Surrogate-model predictions

Y(0001) on Ca-ended CaZrO3(010) (orthorhombic perovskite structure) by estimated r2SCAN+rVV10 (remark: this method failed a lab check: a work of adhesion's change between two substrates) => interface separation energy 1.65 J/m²